Machine-learning estimates, not calculations

Al(001) on MoB2(01−12) (rhombohedral MoB2 structure) was studied in ML-predicted r²SCAN+rVV10 (remark: this method has passed no lab check, and failed one on pairs that react), where its work of separation equals 3.28 J/m².